Surrogate-model predictions

Compound; Symmetry; System; Method; Result
indium gallium zinc oxide InGaZnO4; P2/m, no. 10; Co–Ca defect pair (Co_{i}–Ca_{Zn}), chemically ordered alloy; ML-hybrid DFT (HSE06); binding energy (positive if bound) for (Ca_{Zn}-Co_{i})²⁺ formed from Ca_{Zn}⁰ + Co_{i}²⁺ 0.1 eV
diamond-cubic Ge; Fd-3m, no. 227; Be–As defect pair (Be_{i}–As_{Ge}); ML-hybrid DFT (HSE06); binding energy (positive if bound) for E_F at midgap 0.4 eV
α-Al2O3; R-3c, no. 167; Li–C defect pair (Li_{Al}–C_{Al}); ML-estimated hybrid DFT (HSE06); binding energy (positive if bound) for (C_{Al}-Li_{Al})³⁺ formed from C_{Al}²⁺ + Li_{Al}⁺ 0.92 eV
zinc-blende GaP; -; Ti–Se defect pair (Ti_{Ga}–Se_{P}); ML-estimated hybrid DFT (HSE06); binding energy (positive if bound) for E_F at the CBM 0.81 eV
diamond cubic Si; Fd-3m, no. 227; Au–Au defect pair (Au_{Si}–Au_{Si}); estimated hybrid DFT (HSE06); binding energy (positive if bound) for E_F at the VBM 1.26 eV
4H-SiC; P63mc; Ga on C's site next to interstitial F; ML-predicted hybrid DFT (HSE06); binding energy (positive if bound) for neutral defects 2.29 eV
Si2N2O; Cmc21; Ga on Si's site next to Y on Si's site; surrogate hybrid DFT (HSE06); binding energy (positive if bound) for E_F at the CBM -0.79 eV
β-Ga2O3; C2/m; interstitial Li next to interstitial Li; surrogate hybrid DFT (HSE06); binding energy (positive if bound) for (Li_{i}-Li_{i})²⁺ formed from Li_{i}⁺ + Li_{i}⁺ -0.19 eV
zinc-blende GaAs; F-43m; Al on Ga's site next to Te on As's site; ML-predicted hybrid DFT (HSE06); binding energy (positive if bound) for (Al_{Ga}-Te_{As})⁺ formed from Al_{Ga}⁰ + Te_{As}⁺ -0.01 eV
C; Fd-3m; Ge on C's site next to interstitial Cu; estimated hybrid DFT (HSE06); binding energy (positive if bound) for E_F at midgap -0.01 eV
2H-AlN; -; Y–Ba defect pair (Y_{Al}–Ba_{Al}); ML-predicted hybrid DFT (HSE06); binding energy (positive if bound) for E_F at the CBM 0.05 eV
wurtzite GaN; -; O–P defect pair (O_{i}–P_{N}); surrogate hybrid DFT (HSE06); binding energy (positive if bound) for E_F at the VBM 2.28 eV
ferroelectric orthorhombic HfO2; -; W–Be defect pair (W_{Hf}–Be_{Hf}); estimated hybrid DFT (HSE06); binding energy (positive if bound) for E_F at midgap 1.2 eV
beta-Si3N4; -; O–vacancy defect pair (O_{i}–Va_{N}); ML-hybrid DFT (HSE06); binding energy (positive if bound) for E_F at midgap 4.08 eV
alpha-quartz GeO2; P3121, no. 152; F–Co defect pair (F_{i}–Co_{i}); ML-estimated hybrid DFT (HSE06); binding energy (positive if bound) for (Co_{i}-F_{i})⁺ formed from Co_{i}²⁺ + F_{i}⁻ 2.12 eV
HfZrO4; Pc; In on Zr's site next to Y on Hf's site, an ordered alloy; estimated hybrid DFT (HSE06); binding energy (positive if bound) for neutral defects 0.77 eV
bixbyite In2O3; -; Cu–As defect pair (Cu_{i}–As_{In}); ML-hybrid DFT (HSE06); binding energy (positive if bound) for neutral defects 0.91 eV
hexagonal BN; -; La–C defect pair (La_{B}–C_{B}); ML-estimated hybrid DFT (HSE06); binding energy (positive if bound) for (C_{B}-La_{B})⁰ formed from C_{B}⁰ + La_{B}⁰ 0.92 eV
B3 AlAs; -; Te–S defect pair (Te_{As}–S_{As}); ML-estimated hybrid DFT (HSE06); binding energy (positive if bound) for E_F at the VBM -0.3 eV
α-quartz SiO2; P3221, no. 154; Li–C defect pair (Li_{i}–C_{O}); ML-hybrid DFT (HSE06); binding energy (positive if bound) for (C_{O}-Li_{i})⁺ formed from C_{O}⁰ + Li_{i}⁺ -0.04 eV
monoclinic ZrO2; -; O–C defect pair (O_{i}–C_{i}); ML-estimated hybrid DFT (HSE06); binding energy (positive if bound) for (C_{i}-O_{i})²⁺ formed from C_{i}⁴⁺ + O_{i}²⁻ 2.7 eV
rutile SnO2; P42/mnm, no. 136; C–B defect pair (C_{i}–B_{Sn}); surrogate hybrid DFT (HSE06); binding energy (positive if bound) for neutral defects 4.84 eV
zinc-blende CdTe; F-43m; S on Te's site next to interstitial Co; ML-predicted hybrid DFT (HSE06); binding energy (positive if bound) for (S_{Te}-Co_{i})⁺ formed from S_{Te}⁰ + Co_{i}⁺ 0.13 eV
cubic BAs; F-43m; F on As's site next to Te on As's site; ML-hybrid DFT (HSE06); binding energy (positive if bound) for (F_{As}-Te_{As})²⁺ formed from F_{As}⁺ + Te_{As}⁺ 0.01 eV
zinc-blende InP; F-43m; Be on In's site next to interstitial Ni; surrogate hybrid DFT (HSE06); binding energy (positive if bound) for (Be_{In}-Ni_{i})⁻ formed from Be_{In}⁻ + Ni_{i}⁰ 0.29 eV
2H-MoS2; P63/mmc; Ti on Mo's site next to Zr on Mo's site; estimated hybrid DFT (HSE06); binding energy (positive if bound) for (Ti_{Mo}-Zr_{Mo})³⁻ formed from Ti_{Mo}⁻ + Zr_{Mo}²⁻ -0.74 eV
CuAu-I ordered InGaAs2; P-4m2; Hf on In's site next to interstitial N, an ordered alloy; estimated hybrid DFT (HSE06); binding energy (positive if bound) for (Hf_{In}-N_{i})⁺ formed from Hf_{In}⁺ + N_{i}⁰ 0.5 eV